# Values estimated by a neural network for real and hypothetical materials (not simulated directly)

formula, symmetry, system, functional, remark, result
glassy Y₀.₅₅Si₀.₃₇La₀.₀₈O₁.₆₉, -, -, ML-r²SCAN, a learned potential made the glass, estimated energy gap including band tails 4.49 eV
CuScO₂, No. 194, nitrogen replacing oxygen (NO), ML-HSE06, further charges may be stable, (0/-) level relative to the valence band maximum 0.68 eV
C₁₀H₂₀O₇, No. 2, at 300 kelvin, ML-r²SCAN, -, isotopically pure lattice thermal conductivity 1.42 W m-1 K-1
MgSeO₄, No. 14, -, ML-r²SCAN, -, estimated band-gap energy 4.09 eV
interface between amorphous Ca₀.₆Al₀.₄O₁.₂ and 4H-SiC, -, -, ML-r2SCAN with hybrid band edges, a learned potential made the glass; this method failed a lab check, conduction band offset (barrier for electrons) 0.26 eV
gallium phosphide (100) contacted by MgCu₂, -, -, ML-r2SCAN with HSE06 band edges, this method failed a lab check, Schottky barrier to the conduction band 1.06 eV
Ca₂LuSbO₆, No. 148, "nitrogen replacing oxygen (NO), in the growth regime where the defect forms most readily", ML-r2SCAN with HSE06 band edges, further charges may be stable, defect formation energy at mid-gap 3.05 eV
β-(Al₀.₃₇₅Ga₀.₆₂₅)₂O₃/β-Al₀.₇₅In₀.₂₅GaO₃ interface on β-Al₁.₅Ga₀.₅O₃(010), -, -, an ML model of a dielectric-dependent hybrid + spin-orbit coupling, this method failed a lab check, valence band discontinuity ΔEv (positive if higher in the first layer) -0.05 eV
GaAsP (12.5% P)/In₀.₁₂₅Ga₀.₈₇₅P₀.₈₁₂₅Sb₀.₁₈₇₅ interface on In₀.₁₈₇₅Ga₀.₈₁₂₅P(001), -, -, ML-HSE06 + spin-orbit coupling, this method failed a lab check, valence band discontinuity ΔEv (positive if higher in the first layer) -0.01 eV
Pb₂CuUS₅, No. 10, "Uᵢ diffusion, ion charge: 1, path: the easiest", ML-r2SCAN on a learned potential's paths, -, migration barrier Em 1.21 eV
Ca₂Co₄AgP₂O₁₅, No. 1, -, ML-HSE06, -, electronic dielectric constant 5.48
bilayer SiS₂, -, -, ML-r2SCAN+rVV10, this method failed a lab check, ideal work of separation 0.232 J/m²
Ga2Se3, Cc, Ge on Se's site, ML-HSE06, further charges may be stable, (0/-) level relative to the valence band maximum 1.14 eV
monolayer SnS2 on VSe2, -, -, ML-r2SCAN+rVV10, -, ideal work of separation (unrelaxed) 0.24 J/m²
Zr₂RhIr₃Si₄, No. 115, -, ML-r²SCAN, -, estimated band-gap energy 0.00 eV
ZrGaSi, No. 62, -, ML-r²SCAN, -, orientation-averaged linear expansion coefficient α(300 K) 11.1 ppm/K
lanthanum aluminate/calcium metagermanate interface on BaSnO₃(001), -, -, an ML model of a dielectric-dependent hybrid + spin-orbit coupling, this method failed a lab check, valence band discontinuity ΔEv (positive if higher in the first layer) 0.16 eV
glassy Si₀.₆₉La₀.₂₆Ti₀.₀₅O₁.₈₇, -, -, ML-HSE06, a learned potential made the glass, estimated energy gap including band tails 5.26 eV
ScFeSn (331), No. 216, -, ML-r²SCAN, -, vacuum work function 3.82 eV
palladium(111)/monolayer bismuth oxybromide, -, -, ML-r2SCAN+rVV10, -, ideal work of separation (unrelaxed) 0.65 J/m²
monolayer Sb2Te3 on Td-WTe2, -, -, ML-r2SCAN+rVV10 with HSE06 band edges, this method failed a lab check, Schottky barrier to the conduction band 0.29 eV
glassy Se₀.₆₄Sb₀.₂₉Ge₀.₀₇, -, -, ML-r2SCAN+D3, a learned potential made the glass, estimated band gap (tail states excluded) 1.49 eV
Na4CrAgC2S8, I213, -, ML-vdW-DF-cx, -, heat of formation -0.56 eV per atom
YTiFe₆ (112), No. 123, -, ML-RPBE, -, adsorption energy of OH calculated with the RPBE functional -1.46 eV
CdHg₆P₁₆S, No. 1, -, ML-r2SCAN+rVV10, -, heat of formation -0.01 eV per atom
Zr₃TeO₈, No. 1, -, ML-r²SCAN, -, shear modulus μ 58 GPa
"magnesium oxide (100) [Fm3̄m]/germanium dioxide (110) [P4₂/mnm], lattice match 2", -, -, ML-r2SCAN+rVV10 with HSE06 band edges, -, valence band discontinuity ΔEv (positive if higher in the film) 1.51 eV
amorphous Zr0.7La0.3B1.7 on 4H-SiC, -, -, ML-r2SCAN with hybrid band edges, a learned potential made the glass; this method failed a lab check, conduction band offset (barrier for electrons) -0.01 eV
Cd₂ZnO₃, No. 44, indium replacing cadmium (InCd), ML-HSE06, further charges may be stable, (+/0) level relative to the valence band maximum 1.20 eV
VFe₁₁Si₄, No. 109, -, ML-r²SCAN, -, unscreened plasma frequency 2.90 eV
NpMn15Al5Ga6Ge2, I4/mmm, -, ML-PBEsol, -, bulk resistivity at room temperature 98 μΩ·cm
InAlAs (81.25% In)/In₀.₆₈₇₅Ga₀.₃₁₂₅P₀.₅₆₂₅Sb₀.₄₃₇₅ interface on InP(001), -, -, ML-HSE06 + spin-orbit coupling, this method failed a lab check, valence band discontinuity ΔEv (positive if higher in the first layer) -0.36 eV